Estimated by a model fitted to DFT

surrogate r2SCAN+rVV10 predicts that Pm-3m NiAl(110) on Imma Zn2SnO4(010) [spinel (110)] (remark: this method failed a lab check: work of separation) has an interfacial work of separation of 2.52 J m⁻².
surrogate r2SCAN+rVV10 gives a Mg(10-10)/TbN(100) junction (remark: this method failed a lab check: work of separation) an interfacial work of separation of 1.21 J m⁻².
surrogate r2SCAN+rVV10 gives a Nb(110) coating on Ti-ended 312 MAX-structured Ti3AlC2(0001) (remark: this method has passed no lab check, and failed one on pairs that react) an interfacial work of separation of 4.43 J m⁻².
surrogate r2SCAN+rVV10 gives a TaNi2(001)/ZnGa2Te4(001) junction (remark: this method failed a lab check: work of separation) an interfacial work of separation of 2.25 J m⁻².